# Predictions of a model fitted to DFT for known or invented materials

I4/mmm Ca4Sb2O(001) on Fm-3m Ni(110); ML-r²SCAN+rVV10 (remark: this method failed a lab check); interface separation energy 2.05 J m⁻²